Output of a DFT surrogate for materials that may not exist (not simulated directly)

crystal, space group, method, G-modulus [GPa]
Mn(ClO3)2, Pa-3, ML-r²SCAN, 13